Estimated by a model fitted to DFT

ML-HSE06 run on SnO2 [P42/mnm], Mn migration by the vacancy mechanism, rutile, on Sn's site, paired with a vacancy of Sn, charge -1 finished: migration barrier = 3.29 eV
surrogate HSE06 run on ordered Hf0.5Zr0.5O2 [Pc, monoclinic], silver–magnesium complex (Ag_{Hf}–Mg_{Hf}), ordered alloy structure finished: binding energy of the complex (> 0 is attractive) for EF at the CBM = -0.67 eV
ML-estimated HSE06 run on hexagonal lanthanum(III) oxide [P-3m1, trigonal], carbon–oxygen complex (C_{La}–O_{i}) (remark: shallow levels aren't counted) finished: charge-state transition level (-1/-3) referenced to the VBM = 4.27 eV
ML-HSE06 run on monoclinic hafnium dioxide, vacancy-mediated carbon diffusion on the oxygen sublattice, 2- charge state finished: migration barrier = 3.21 eV